Calculated results with some random noise added

baddeleyite-type hafnium oxide, Zr incorporated on the Hf sublattice next to Li in an interstitial position | approximate HSE06 | Eb (Zr_{Hf}^× + Li_{i}^• ⇌ (Zr_{Hf}-Li_{i})^•, positive means attraction): 0.14 eV